Values estimated by a neural network for known or invented materials (not calculations)

We ran ML-r²SCAN+rVV10 on amorphous In92Ni8 oxide (remark: a learned potential made the glass) and found that its mass per unit volume is 6.8 g/cc.
When amorphous Fe0.32Co0.27Hf0.2B0.21 alloy is calculated with ML-r²SCAN (remark: a learned potential made the glass), the mass per unit volume is 10.0 g/cc.
We ran ML-r²SCAN+rVV10 on a-Al0.93Y0.04Hf0.03O1.51 (remark: a learned potential made the glass) and found that its mass per unit volume is 3.5 g/cc.
We ran ML-r²SCAN+rVV10 on amorphous Sn48Si29Ga23 oxide (remark: a learned potential made the glass) and found that its mass per unit volume is 5.0 g/cc.
When a-Zn0.53Ge0.47O1.47 is calculated with ML-r²SCAN+rVV10 (remark: a learned potential made the glass), the mass per unit volume is 4.9 g/cc.
We ran ML-r²SCAN+rVV10 on a-Ge0.4Si0.09Te0.47Se0.04 (remark: a learned potential made the glass) and found that its mass per unit volume is 5.1 g/cc.
We ran ML-r²SCAN+rVV10 on amorphous Ag13Se87 (remark: a learned potential made the glass) and found that its mass per unit volume is 5.0 g/cc.
We ran ML-r²SCAN+rVV10 on glassy silicon lanthanum oxide (La/(Si+La) = 0.09) (remark: a learned potential made the glass) and found that its mass per unit volume is 2.6 g/cc.
We ran ML-r²SCAN+rVV10 on amorphous Al48Si39Zr13 oxynitride with 52% N (remark: a learned potential made the glass) and found that its mass per unit volume is 3.4 g/cc.
We ran ML-r²SCAN+rVV10 on a-Ge0.35Si0.33Te0.32 (remark: a learned potential made the glass) and found that its mass per unit volume is 4.6 g/cc.
When amorphous Y57Zr26Hf17 oxide is calculated with ML-r²SCAN+rVV10 (remark: a learned potential made the glass), the mass per unit volume is 6.0 g/cc.
We ran ML-r²SCAN on a-W0.29Si0.71 (remark: a learned potential made the glass) and found that its mass per unit volume is 8.3 g/cc.
When amorphous Co0.76Fe0.03B0.21 alloy is calculated with ML-r²SCAN (remark: a learned potential made the glass), the mass per unit volume is 8.3 g/cc.
When amorphous Cu56Zr44 is calculated with ML-r²SCAN (remark: a learned potential made the glass), the mass per unit volume is 7.5 g/cc.
When a-Hf0.3Ca0.27Al0.25Si0.18O1.605 is calculated with ML-r²SCAN+rVV10 (remark: a learned potential made the glass), the mass per unit volume is 5.0 g/cc.
When a-Al0.04As0.24Sb0.72 is calculated with ML-r²SCAN+rVV10 (remark: a learned potential made the glass), the mass per unit volume is 5.8 g/cc.